Estimated by a model fitted to DFT

Formula	Space group	Case	Functional	Result
α-Al2O3	R-3c	P on O's site next to interstitial Li	ML-predicted HSE06	binding energy of the +1 complex 0.31 eV
wurtzite GaN	P63mc	nearest-neighbour pair of As at a site normally held by N and an interstitial Ni atom	ML-predicted HSE06	neutral complex dissociation energy 0.29 eV
4H-SiC	-	substitutional indium on the carbon sublattice next to interstitial oxygen	ML-estimated HSE06	binding energy (positive if they attract) (In_C(-1) + O_i(0) → In_C–O_i(-1)) 0.43 eV
monoclinic HfO2	-	complex of Cu on the Hf site and Na on the Hf site	surrogate HSE06	pair binding energy (Cu_Hf(-1) + Na_Hf(-2) → Cu_Hf–Na_Hf(-3)) 0.98 eV